monolayer α-In2Se3 (octahedral In down) on Pd(111) / ML-r²SCAN+rVV10 with HSE06 band edges (remark: this method failed a lab check) / E_c − E_F at the interface: -0.2 eV
1L-ZrS2 contacted by VTe2 / ML-r²SCAN+rVV10 with HSE06 band edges (remark: this method failed a lab check) / E_c − E_F at the interface: 0.3 eV
1L-GaTe contacted by W (111) / ML-r²SCAN+rVV10 with HSE06 band edges (remark: this method failed a lab check) / E_c − E_F at the interface: 1.1 eV
1L-GaS contacted by Pt (100) / ML-r²SCAN+rVV10 with HSE06 band edges (remark: this method failed a lab check) / E_c − E_F at the interface: 1.1 eV
1L-GaSe contacted by Re (10-10) / ML-r²SCAN+rVV10 with HSE06 band edges (remark: this method failed a lab check) / E_c − E_F at the interface: 1.1 eV
1L-PdS2 contacted by Ti (10-11) / ML-r²SCAN+rVV10 with HSE06 band edges (remark: this method failed a lab check) / E_c − E_F at the interface: 1.3 eV
1L-InSe contacted by Ga (010) / ML-r²SCAN+rVV10 with HSE06 band edges (remark: this method failed a lab check) / E_c − E_F at the interface: 0.3 eV
1L-PdSe2 contacted by TiS2 / ML-r²SCAN+rVV10 with HSE06 band edges (remark: this method failed a lab check) / E_c − E_F at the interface: 1.8 eV